Machine-learning estimates, not calculations

With surrogate HSE06, we obtain for a complex of Se on the O site and Y at a Hf site in monoclinic HfO2 (remark: shallow levels aren't counted) a transition level below conduction band (+1/-1) of 3.57 eV.